Output of a DFT surrogate for possibly hypothetical materials:

According to ML-r2SCAN meta-GGA, ZnTi5Co6 in Cmmm has an average interband ε₂ between 800 and 2500 nm of 18.3. At the ML-r2SCAN meta-GGA level, La2Pt2Al in I222, No. 23 shows an average interband ε₂ between 800 and 2500 nm of 41.3. At the ML-r2SCAN meta-GGA level, CuGaSi in F-43m, No. 216 shows an average interband ε₂ between 800 and 2500 nm of 16.4. According to ML-r2SCAN meta-GGA, Rh3Fe4Zn in P4/mmm, No. 123 has an average interband ε₂ between 800 and 2500 nm of 30.0. At the ML-r2SCAN meta-GGA level, Y2MgCo2 in C2/c, No. 15 shows an average interband ε₂ between 800 and 2500 nm of 37.8. According to ML-r2SCAN meta-GGA, BaPtMgIn2 in P1 has an average interband ε₂ between 800 and 2500 nm of 34.7. According to ML-r2SCAN meta-GGA, Sc3Sn3AsPSe6 in I-42d, No. 122 has an average interband ε₂ between 800 and 2500 nm of 7.4. According to ML-r2SCAN meta-GGA, Hf6Al3V2Zn2Co6 in Cmmm, No. 65 has an average interband ε₂ between 800 and 2500 nm of 34.0. According to ML-r2SCAN meta-GGA, Ba3Zr2Nb4Ag in P4/nmm, No. 129 has an average interband ε₂ between 800 and 2500 nm of 36.2. At the ML-r2SCAN meta-GGA level, Hf3Mg3Zn3Cu3Ni3Sn2 in Amm2 shows an average interband ε₂ between 800 and 2500 nm of 40.4. At the ML-r2SCAN meta-GGA level, Sr2CuRh3As4 in P-4m2, No. 115 shows an average interband ε₂ between 800 and 2500 nm of 31.4. According to ML-r2SCAN meta-GGA, Zr4SiP2S in P-6m2, No. 187 has an average interband ε₂ between 800 and 2500 nm of 32.2. At the ML-r2SCAN meta-GGA level, Cr3SnC in Cmcm, No. 63 shows an average interband ε₂ between 800 and 2500 nm of 30.4. According to ML-r2SCAN meta-GGA, La3Cu2Al7 in R-3m has an average interband ε₂ between 800 and 2500 nm of 39.8. According to ML-r2SCAN meta-GGA, Sr2Y2In4Si4NiPd13 in P3m1, No. 156 has an average interband ε₂ between 800 and 2500 nm of 33.8. According to ML-r2SCAN meta-GGA, Ru2CuAl3 in P-3m1, No. 164 has an average interband ε₂ between 800 and 2500 nm of 27.5. According to ML-r2SCAN meta-GGA, La6C2TeS3 in C2/m, No. 12 has an average interband ε₂ between 800 and 2500 nm of 7.1. At the ML-r2SCAN meta-GGA level, La6In2GaPd6 in Cm, No. 8 shows an average interband ε₂ between 800 and 2500 nm of 38.3. At the ML-r2SCAN+rVV10 level, SnGe3 in Pmmn shows an average interband ε₂ between 800 and 2500 nm of 10.2. According to ML-r2SCAN meta-GGA, CaLaMg4Sn2Au10 in Amm2, No. 38 has an average interband ε₂ between 800 and 2500 nm of 54.4. At the ML-r2SCAN meta-GGA level, PrIr2Ge2 in P4/nmm shows an average interband ε₂ between 800 and 2500 nm of 32.7. At the ML-r2SCAN meta-GGA level, Y2Ni6Ga in Fm-3m shows an average interband ε₂ between 800 and 2500 nm of 41.4. According to ML-r2SCAN meta-GGA, MnZn2Ga10Fe5Cu3 in P3m1, No. 156 has an average interband ε₂ between 800 and 2500 nm of 38.6. At the ML-r2SCAN meta-GGA level, HfZrGa2 in I-4m2 shows an average interband ε₂ between 800 and 2500 nm of 25.7.